According to ML-HSE06, trigonal CaCd2Sb2(10-10) surface (space group P-3m1) (from the bulk band edges) has an ionization potential (IP) of 3.55 eV. According to ML-HSE06, the (110) surface of Li2SrSnTe4 (space group I-42m) (from the bulk band edges) has an ionization potential (IP) of 4.88 eV. At the ML-HSE06 level, orthorhombic Cd2ZnS3(110) surface (space group Imm2) (from the bulk band edges) shows an ionization potential (IP) of 6.64 eV. According to ML-HSE06, orthorhombic NdInO3(010) surface (space group Pna2_1) (from the bulk band edges) (remark: 4f levels left out) has an ionization potential (IP) of 7.14 eV. According to ML-HSE06, the (110) surface of HgGa4As4Te (space group P1) (from the bulk band edges) has an ionization potential (IP) of 5.18 eV. At the ML-HSE06 level, the (10-1) surface of AgSr2ReN4 (space group P21/m) (from the bulk band edges) shows an ionization potential (IP) of 3.52 eV. At the ML-HSE06 level, monoclinic Cd3SiF8(001) surface (space group Cm) (from the bulk band edges) shows an ionization potential (IP) of 6.76 eV. At the ML-HSE06 level, triclinic Li7TaO6(010) surface (space group P-1) (from the bulk band edges) shows an ionization potential (IP) of 6.07 eV. According to ML-HSE06, monoclinic Ga2O(CN2)2(20-1) surface (space group C2/c) (from the bulk band edges) has an ionization potential (IP) of 7.84 eV. At the ML-HSE06 level, CaCoSi2O6 pyroxene(110) surface (from the bulk band edges) shows an ionization potential (IP) of 7.34 eV. At the ML-HSE06 level, monoclinic Ga2Ag2ThS5(010) surface (space group C2/m) (from the bulk band edges) shows an ionization potential (IP) of 5.75 eV. At the ML-HSE06 level, the (010) surface of Ba4NaAuO6 (space group Cmcm) (from the bulk band edges) shows an ionization potential (IP) of 3.72 eV. According to ML-r²SCAN+rVV10, the (112) surface of AgIn2AsS2 (space group I-4m2) (from the bulk band edges) has an ionization potential (IP) of 5.39 eV. At the ML-HSE06 level, the (001) surface of CaGeSe3 (space group Pnma) (from the bulk band edges) shows an ionization potential (IP) of 6.08 eV. At the ML-r²SCAN+rVV10 level, monoclinic C10H16Cl6(30-1) surface (space group C2/c) (from the bulk band edges) shows an ionization potential (IP) of 6.70 eV. According to ML-r2SCAN, monoclinic BaMoN3(31-1) surface (space group C2/m) (from the bulk band edges) has an ionization potential (IP) of 4.07 eV. At the ML-HSE06 level, the (100) surface of NiTeO3 (space group Pnma) (from the bulk band edges) shows an ionization potential (IP) of 6.99 eV. According to ML-HSE06, the (0001) surface of Ca3GeN3 (space group R-3) (from the bulk band edges) has an ionization potential (IP) of 2.48 eV. According to ML-HSE06, trigonal MgCa2O3(10-10) surface (space group P-3m1) (from the bulk band edges) has an ionization potential (IP) of 6.20 eV. At the ML-HSE06 level, orthorhombic SrMgF4(101) surface (space group Pnma) (from the bulk band edges) shows an ionization potential (IP) of 9.84 eV. At the ML-r2SCAN level, monoclinic LiAlCl4(100) surface (space group P2_1/c) (from the bulk band edges) shows an ionization potential (IP) of 8.41 eV. According to ML-HSE06, cubic Cs2O(110) surface (space group Fm-3m) (from the bulk band edges) has an ionization potential (IP) of 2.49 eV. At the ML-HSE06 level, cubic Sr2IrTaO6(110) surface (space group Fm-3m) (from the bulk band edges) shows an ionization potential (IP) of 5.79 eV. At the ML-HSE06 level, monoclinic GeV2O6(40-1) surface (space group C2/m) (from the bulk band edges) shows an ionization potential (IP) of 7.44 eV.